Estimates, from a fitted model

For each compound: ML-estimated band gap [electron volts]; ML-estimated Debye temperature [kelvin]
V₂CuB₂H₆S₁₂ is 1.55, 270
Cs2SbAgS2Br4 is 2.26, 130
Na₂Zn₂Se₂.₇S₀.₃ is 2.72, 240
SrAg₂SiSe₃O is 1.90, 200
Sr₂TmAsO₆ is 4.49, 490
Sr2PN3 is 3.39, 420
Cu₃WF₁₂ (copper tungsten fluoride) is 3.52, 290
Nb2Sn2S7 is 1.02, 250